Estimates for ideal, clean interfaces

- MoC(10-10) (P-6m2) on a SrBi₂Ta₂O₉(100) (Cmc2₁) substrate: ML-predicted r2SCAN+rVV10 (remark: this method failed a lab check: work of separation) work of separation W_sep 2.3 J/m²
- HoTl(111) (Pm-3m) on a Cu₃Au(100) (Pm-3m) substrate: ML-predicted r2SCAN+rVV10 work of separation W_sep 2.69 J/m²
- NiAl(110) on C(001) (diamond structure): ML-predicted r2SCAN+rVV10 (remark: this method failed its lab check) work of separation W_sep 3.41 J/m²
- Cmcm TiSi2(001) on I4/mcm BaTe2(112): ML-predicted r2SCAN+rVV10 (remark: this method failed a lab check: work of separation) work of separation W_sep 0.98 J/m²
- Ru₂Si(010) (Pnma) on a Na(110) (Im-3m) substrate: ML-predicted r2SCAN+rVV10 work of separation W_sep 1.53 J/m²
- C2/m Gd3BiO3(20-1) on P-3m1 AgScSe2(10-10): ML-predicted r2SCAN+rVV10 work of separation W_sep 1.48 J/m²
- LuPd(100) (Pm-3m) on a Ti₃Al(0001) (P6₃/mmc) substrate: ML-predicted r2SCAN+rVV10 work of separation W_sep 3.48 J/m²
- HgIn(10-14) (R-3m) on a SrCO₃(001) (Pnma) substrate: ML-predicted r2SCAN+rVV10 (remark: this method failed a lab check: work of separation) work of separation W_sep 0.48 J/m²
- W(100) (Im-3m) on a MnBi(10-10) (P6₃/mmc) substrate: ML-predicted r2SCAN+rVV10 work of separation W_sep 2.94 J/m²
- AlN(11-20) (P6₃mc) on a MnF₂(100) (P4₂/mnm) substrate: ML-predicted r2SCAN+rVV10 work of separation W_sep 1.77 J/m²
- MoO₂(010) (P2₁/c) on a CrB₄(001) (Pnnm) substrate: ML-predicted r2SCAN+rVV10 work of separation W_sep 2.84 J/m²
- TiGe₂(111) (Fddd) on a Cu(110) (Fm-3m) substrate: ML-predicted r2SCAN+rVV10 work of separation W_sep 2.67 J/m²